Cu (Fm-3m), dilute Sc dopant by ML-r2SCAN meta-GGA => heat of solution from its element 0.0 eV
Mg0.5Zn0.5SiO3 orthopyroxene by ML-r²SCAN and HSE06 => electronic permittivity 2.8
SrCr2HfO4 (P-1) by ML-HSE06 hybrid DFT => estimated band gap 1.0 eV
interface between Rh(001) and corundum-type In2O3(11−20) by ML-r²SCAN+rVV10 (remark: this method failed a lab check) => work of separation 2.1 J/m²
VOF3 (Cmcm) by ML-r²SCAN+rVV10 (remark: without LO-TO splitting) => highest zone-center phonon frequency 1079 cm-1
Ca2PbMgPo3Te(110) surface (Pmmm) by ML-r²SCAN+rVV10 => surface energy 0.4 J/m2
K2Nd12VCuSi8S38 (Pmm2) by ML-r²SCAN+rVV10 => hole mass 8 m_e
interface between BaSi6 and Si(001), with W segregated at the interface by ML-r²SCAN with HSE06 band edges (remark: this method failed a lab check) => electron barrier 0.5 eV
W19Ge48As33 glass (at.%) by ML-r²SCAN+rVV10 (remark: a learned potential made the glass) => Young's modulus 73 GPa
Ti2SiAs3 (P-4m2) by ML-r2SCAN meta-GGA => estimated band gap 0.0 eV
BiScTe3 (Pnma) by ML-r2SCAN meta-GGA => electronic permittivity 13
PbSnO3/LaAlO3 interface (substrate: PbZr0.5Ge0.5O3(001)) by an ML model of a dielectric-dependent hybrid+SOC (remark: this method failed a lab check) => electron barrier from the first layer into the second 1.6 eV
crystalline Ta3HfN4/a-Al2O3 interface by ML-r2SCAN meta-GGA (remark: a learned potential made the glass; this method failed a lab check) => effective work function 4.7 eV
BaAg2SnS4 (I222) by ML-r²SCAN and r²SCAN+rVV10 => static dielectric constant 11
1L WSe2/TaN(110) by ML-r²SCAN+rVV10 with HSE06 band edges (remark: this method failed a lab check) => electron barrier 0.5 eV
ordered CaIn3.5Ga0.5Se7 (P21/m) by ML-r²SCAN+rVV10 => hole mass 1.6 m_e
Ca3Ir4Ge4 (I-43m), Ir and Ge on each other's sites, charge: 0 by ML-r2SCAN meta-GGA => energy to exchange two nearby atoms 2.2 eV
amorphous Si75Hf22Mn3 oxide by ML-r²SCAN with HSE06's shift (remark: a learned potential made the glass; this method failed a lab check) => estimated Tauc gap 6.0 eV
amorphous Hf61Ta17La12Si10 oxide by ML-r²SCAN with HSE06's shift (remark: a learned potential made the glass; this method failed a lab check) => estimated Tauc gap 5.2 eV
AcLuO2F2 (Pm) by ML-r2SCAN meta-GGA => mean electron effective mass 0.5 m_e
amorphous Ta81Ti10Zr9 oxynitride with 5% N by ML-r²SCAN+rVV10 (remark: a learned potential made the glass) => formation energy -3.0 eV/atom
ordered Sb2Se2.625S0.375 (P-1), C interstitial defect (C_{i}) by an ML model of the study of a defect (r²SCAN+rVV10, against HSE06's band edges) (remark: further charges may be stable) => defect's formation energy in mid-gap, under the growth that favours it 3.2 eV
LaYO3 (Pnma), O vacancy hopping, ion charge: -2, path: the easiest by ML-HSE06 on a learned potential's paths => migration barrier 0.4 eV
TaFeRu2(110) surface (Fm-3m) by an ML model of the study of adsorption in HSE06+D4 (starting from r²SCAN's structures) => adsorption energy of O by HSE06+D4 -1.6 eV